Values estimated by a neural network for materials that may not exist.

## CaAl4O7 (Pmn21), interstitial O
ML-r2SCAN with HSE06 band edges results
remark: further charges may be stable
(0/+) charge transition level above the VBM: 0.98 eV